Approximate values from a learned model for real and hypothetical materials.

Calculations on the YCuS2 (101)/CeO2 (110) interface with ML-r2SCAN+rVV10 (remark: this method failed a lab check) yield a work of separation (WoS) of 1.08 J m⁻². With ML-r2SCAN+U, we obtain for Li3MoF7 (Cmcm) an average electron effective mass of 13.4 m_e. Calculations on I4/mmm WSi2(101) on Pm-3m SrTiO3(100) with ML-r2SCAN+rVV10 with HSE06 band edges (remark: this method failed a lab check) yield a φBn of 0.26 eV. With ML-r2SCAN+rVV10, we obtain for orthorhombic In5As3Te3 (Pmm2) an average electron effective mass of 0.075 m_e. Calculations on the SrZrxSn1−xO3 (x = 0.75)/SrSnxTi1−xO3 (x = 0.5) heterojunction, coherently strained to (001)-oriented Ba0.5Ca0.5Zr0.25Hf0.75O3 with an ML model of a dielectric-dependent hybrid + SOC (remark: this method failed a lab check) yield a barrier height for electrons going from SrZr0.75Sn0.25O3 to SrSn0.5Ti0.5O3 of -1.01 eV. With ML-r2SCAN, we obtain for a Ru2B3/c-BN (001) Schottky junction an areal energy density of the interface of 3.93 J m⁻². With ML-r2SCAN+rVV10, we obtain for the (221) surface of orthorhombic La9Cd4Ga3Te18S7 (Cmc21) a surface energy per unit area of 0.55 J m⁻². With ML-r2SCAN+rVV10, we obtain for a-(ZrO2)0.773(Bi2O3)0.227 (remark: a learned potential made the glass) a ΔEf of -2.88 eV/atom.